# Neural-network predictions for materials that may not exist (not simulated directly)

ML-r2SCAN meta-GGA run on Lu3Nb2O18TaTi3 (P21/c), (111) slab, from the bulk band edges finished: ionization energy = 7.41 eV